Compound & Functional & Remark & Work of separation W_sep [J/m^2] \\
\hline
Cmcm ZrSi2(010) on I-42d CuInSe2(103) & ML-r²SCAN+rVV10 & this method failed a lab check & 2.0 \\